{"compound": "Sc3Hf on amorphous ZrO2", "method": "ML-r2SCAN", "remark": "a learned potential made the glass", "unrelaxed work of separation [J/m²]": 4.93}
{"compound": "junction between AlxGa1−xSb (x = 0.9375) and In0.25Al0.625Ga0.125As0.3125Sb0.6875 on a (001) GaSb substrate", "method": "ML-HSE06 with spin–orbit coupling", "remark": "this method failed a lab check", "valence band step from In0.25Al0.625Ga0.125As0.3125Sb0.6875 to Al0.9375Ga0.0625Sb [eV]": 0.01}
{"compound": "TlBiCl14", "space_group": "P1", "method": "ML-r²SCAN+rVV10", "electron effective mass m* [m₀]": 4.6}
{"compound": "In0.375Ga0.625As0.1875P0.8125/Zn0.5Mg0.5S0.875Se0.125 on AlP0.6875Sb0.3125(001)", "method": "ML-HSE06 with spin–orbit coupling", "remark": "this method failed a lab check", "conduction band step from In0.375Ga0.625As0.1875P0.8125 to Zn0.5Mg0.5S0.875Se0.125 [eV]": 0.31}
{"compound": "rhombohedral calcium magnesium cadmium selenide CaMg2CdSe4", "space_group": "R3m, #160", "method": "ML-r2SCAN", "bulk modulus B_0 [GPa]": 48.6}
{"compound": "interface between MoIr and GaAs(110)", "method": "ML-r²SCAN with HSE06 band edges", "remark": "this method failed a lab check", "Schottky barrier Φ_n [eV]": 0.48}
{"compound": "monoclinic ditungsten trinitride (W2N3)", "space_group": "Cm, #8", "method": "ML-r2SCAN", "plasma frequency [eV]": 0.61}
{"compound": "monoclinic zirconium aluminum silicide Zr3AlSi5", "space_group": "C2, #5", "system": "neutral vacancy on the silicon sublattice (V_Si), Si-rich", "method": "ML-r2SCAN", "defect formation enthalpy ΔH_f [eV]": 1.56}
{"compound": "InGeTe2", "space_group": "P4/mmm", "system": "(001) surface", "method": "ML-r2SCAN", "work function Φ [eV]": 4.34}
{"compound": "hexagonal sodium titanium disulfide (NaTiS2)", "space_group": "P63/mmc, #194", "method": "ML-r2SCAN", "shear modulus G [GPa]": 39.0}
{"compound": "junction between Si1−xGex (x = 0.75) and Si1−xGex (x = 0.84375) on a (110) Si substrate", "method": "ML-HSE06 with spin–orbit coupling", "remark": "this method failed a lab check", "conduction band step from Si0.25Ge0.75 to Si0.15625Ge0.84375 [eV]": 0.01}
{"compound": "SrErAl3TiO3N4", "space_group": "P63mc", "method": "ML-r²SCANh", "remark": "without LO-TO splitting", "maximum zone-center phonon frequency (no LO-TO splitting) [1/cm]": 888}
{"compound": "triclinic copper iridium oxide CuIrO2", "space_group": "P-1, #2", "method": "ML-rev-vdW-DF2", "predicted energy band gap [eV]": 0.00}
{"compound": "tetragonal calcium iron oxide CaFe4O8", "space_group": "I-4m2, #119", "method": "ML-HSE06", "predicted energy band gap [eV]": 0.26}
{"compound": "monoclinic zirconium tantalum oxide Zr2Ta2O9", "space_group": "P2/m, #10", "method": "ML-GW (G0W0 from r²SCAN)", "predicted energy band gap [eV]": 4.79}
{"compound": "CaPt4As6", "space_group": "C2/c", "method": "ML-r2SCAN", "electronic contribution to the dielectric constant from r2SCAN": 21.2}